Task: estimate the ML-r²SCAN+U result for HGaO₂ in R3̄m, #166 (at 300 K).
Answer: κ_lat without phonon-isotope scattering 19 W m-1 K-1

Q: What does ML-r²SCAN+rVV10 give for bilayer AgNH3Br (remark: this method failed a lab check)?
A: The separation energy per unit area is 0.33 J/m2.